ML-r²SCAN+rVV10 with HSE06 band edges predicts that monolayer Bi2Se3 on RuAl(110) (remark: this method failed a lab check) has a Schottky barrier to the conduction band of -0.51 eV.
ML-r²SCAN+rVV10 with HSE06 band edges predicts that monolayer MoSe2 in contact with ZrSiSe (remark: this method failed a lab check) has a Schottky barrier to the conduction band of 1.19 eV.
ML-r²SCAN+rVV10 with HSE06 band edges gives monolayer BiOI in contact with Hf(0001) (remark: this method failed a lab check) a Schottky barrier to the conduction band of -0.71 eV.
ML-r²SCAN+rVV10 with HSE06 band edges predicts that monolayer GeSe in contact with Bi(0001) (remark: this method failed a lab check) has a Schottky barrier to the conduction band of 0.96 eV.